Surrogate-model predictions

## monoclinic HfO2, complex of W on the Hf site and a Li interstitial
ML-predicted HSE06 results
energy released by the reaction W_Hf(0) + Li_i(+1) → W_Hf–Li_i(+1): 0.15 eV